* MgBeS2 (P-4m2), (114) surface: an ML model of the study of adsorption in HSE06 (starting from r2SCAN's structures) ΔE_ads(CO) at the HSE06 level -0.48 eV
* tetragonal Ba12CoRhTe10 (P4/nmm, tetragonal): ML-HSE predicted electronic band gap 0.85 eV
* 6H-SiC(0001) covered by MnCoSi: ML-r2SCAN with HSE06 band edges (remark: this method failed a lab check) Schottky barrier Φn 0.98 eV
* orthorhombic AlBO4Zn (Pnma, orthorhombic): ML-r²SCAN (remark: without LO-TO splitting) highest Γ-point phonon frequency 1106 cm⁻¹
* orthorhombic Ca6Ga5Pd (Cmmm, orthorhombic): ML-r²SCAN rigidity modulus 25.7 GPa
* amorphous Si9Ga8S78Se5: ML-r2SCAN+D3 (remark: a learned potential made the glass) predicted band gap Eg excluding band-tail states 1.96 eV
* amorphous Se0.67Te0.28P0.05: ML-r2SCAN+rVV10 (remark: a learned potential made the glass) E-modulus 14.7 GPa
* amorphous Ta75Ga21La4 oxide: ML-r2SCAN with HSE06's shift (remark: a learned potential made the glass; this method failed a lab check) predicted Tauc gap 4.78 eV
* cubic BiTa3 (Pm-3n, cubic): ML-r2SCAN+rVV10 predicted electronic band gap 0.00 eV
* amorphous As0.59Te0.41: ML-r2SCAN+rVV10 (remark: a learned potential made the glass) density ρ 5.26 g/cc
* rhombohedral ordered Hf0.75Ti0.25Fe2(0001) surface (R3m, rhombohedral): ML-LDA surface energy γ 3.00 J/m2
* tetragonal AgBO4Si (I-4, tetragonal): ML-HSE predicted electronic band gap 4.45 eV
* tetragonal AuO5Pd4 (P42/m, tetragonal): ML-r2SCAN+rVV10 incompressibility 181 GPa
* rhombohedral F6NaRe (R-3, rhombohedral): ML-r2SCAN and HSE06 εs 4.41
* monoclinic Al(SeH)2Cl·2H2O (C2/c, monoclinic): ML-r2SCAN+rVV10 (remark: without LO-TO splitting) highest Γ-point phonon frequency 3626 cm⁻¹
* GdZr7ScRu2 (Imm2): ML-r²SCAN incompressibility 97 GPa